A machine-learned model estimated all of the following values to approximate the stated functional; they are not calculations or measurements. Some random noise has been added.

The ML-estimated r2SCAN result for the interface segregation energy (lowest-energy interface site minus semiconductor bulk site) of the Cu interstitial at the interface between Ga and Ge(001) (remark: an idealized interface) is about -1.36 eV.
For a single Co interstitial where Ti meets SiGe(001) (remark: an idealized interface), we find the ML-estimated r2SCAN segregation energy (minimum dopant energy over interface sites minus its energy within the semiconductor) to be -2.40 eV.
Turning to substitutional Ga at the interface of Pt7Cu on Si(110) (remark: an idealized interface), the ML-estimated r2SCAN interfacial segregation energy amounts to -0.8 eV.
If you need the interfacial segregation energy for an interstitial C atom where Er meets Si(111) (remark: an idealized interface), ML-estimated r2SCAN gives about -3.3 eV.
At the ML-estimated r2SCAN level, the segregation energy per dopant atom for Na at an interstitial site where ZrVSi meets Si(110) (remark: an idealized interface) is -0.5 eV.
As for an extra Zr atom between lattice sites where Nb3Ge meets Si(001) (remark: an idealized interface), the dopant segregation energy with ML-estimated r2SCAN comes out at -3.21 eV.
Next is the NiGe/Si(001) heterointerface hosting In on the Si sublattice (remark: an idealized interface), where ML-estimated r2SCAN puts the interface segregation energy (lowest-energy interface site minus semiconductor bulk site) at -1.2 eV.
For LaZn4 on Si(001) with one Fe atom in an interstitial position at the interface (remark: an idealized interface), we find the ML-estimated r2SCAN segregation energy (dopant energy at the best interface site minus that inside the semiconductor) to be -2.44 eV.
For reference, the ML-estimated r2SCAN minimum segregation energy (interface minus semiconductor interior, at the most favourable site) for the C-on-Si substitution where YPb2 (relaxed from COD 1523371) meets SiGe(110) (remark: an idealized interface) is -0.9 eV.
System: an extra Zn atom between lattice sites located at the SiGe(110)/NiSi (MnP type) boundary (remark: an idealized interface); functional: ML-estimated r2SCAN; dopant segregation energy (best interface site relative to the semiconductor interior, negative if the interface is preferred): -2.0 eV.
[ML-estimated r2SCAN] The best-site segregation energy (interface minus semiconductor interior) for the CoSi2/Si(111) heterointerface hosting Nb at an interstitial site (remark: an idealized interface) is -2.29 eV.
Modelling the Nb_i defect at the interface that Ge(001) forms with Sr (fcc) (remark: an idealized interface) with ML-estimated r2SCAN, one finds that the segregation energy (energy change on moving the dopant from inside the semiconductor to its most stable interface site) is -2.3 eV.
Question: For a single Mn interstitial at the interface of Si(110) with an overlayer of HfGe (FeB type) (remark: an idealized interface), what is the dopant segregation energy (best interface site relative to the semiconductor interior, negative if the interface is preferred) in ML-estimated r2SCAN? Answer: -3.6 eV.
ML-estimated r2SCAN puts the interface segregation energy for amorphous Lu0.8Nb0.2O1.7 on Ge(001) with Sn occupying one Ge site at the interface (remark: an idealized interface; a learned potential made the glass) at -0.34 eV.
The ML-estimated r2SCAN result for the segregation energy per dopant atom of substitutional P at the junction of Y2In and Si(111) (remark: an idealized interface) is -0.47 eV.
